Machine-learning estimates, not calculations

cubic SrMg (110) on top of cubic germanium (100) was studied in surrogate r2SCAN+rVV10 (remark: this method failed a lab check: work of separation), where its work of separation equals 2.1 J/m².
Within surrogate r2SCAN+rVV10, γ′-Cu3Al (021) on top of tetragonal CuAu (110) is found to have a work of separation of 2.9 J/m².
cubic cobalt disilicide (110) on top of orthorhombic platinum dioxide (010) was studied in surrogate r2SCAN+rVV10 (remark: this method failed a lab check: work of separation), where its work of separation equals 4.2 J/m².
Pm-3m LaMg(110) on Fm-3m Cu(110) was studied in surrogate r2SCAN+rVV10, where its work of separation equals 2.7 J/m².
Within surrogate r2SCAN+rVV10, Pm-3m NiAl(110) on Im-3m Cr(100) is found to have a work of separation of 3 J/m².